| formula | space group | theory | remark | result |
|---|---|---|---|---|
| amorphous Sb26S40Se34 | - | ML-r2SCAN with HSE06's shift | a learned potential made the glass; this method failed a lab check | estimated Tauc gap energy ET 1.41 eV |
| KPdPSe₄ | No. 136 | ML-r2SCAN+rVV10 | - | B0 16.2 GPa |
| Zr5Ge3B | P63/mcm | ML-r2SCAN, quasi-harmonic to first order | - | mean linear thermal expansion coefficient at 300 K from r2SCAN 8.0 ppm/°C |
| glassy Zr₂₄Nb₈O₆₈ | - | ML-r²SCAN | a learned potential made the glass | dielectric constant κ (static) 24.2 |